C10H23BiTe4 (P21) by ML-r²SCAN+rVV10 shifted to the HSE06 gap -> 589 nm birefringence 0.25
Ni3Pd2Cu3 (C2) by ML-r²SCAN -> elastic tensor component C12 151 GPa
BaIn(AlO3)F2 (P63/m) by ML-r²SCAN shifted to the HSE06 gap -> Abbe number Vd 56
Sc3ZrCo2 (P4/mmm) by ML-r²SCAN -> avg. Im ε_inter for λ from 800 to 2500 nm 30
Y2Mn9Al4Sb3Pd18 (P21) by ML-r²SCAN -> DOS(EF) 0.36 per eV per atom
GeV3OS4 (Amm2) by ML-r²SCAN+rVV10 -> maximum on-site magnetic moment 1.9 Bohr magnetons
TaRh2Pd4 (C2/m) by ML-r²SCAN -> minimum unscreened plasma frequency 3.4 eV
SrBiSbO5 (C2/c) by ML-HSE06 -> estimated band gap with SOC 3.1 eV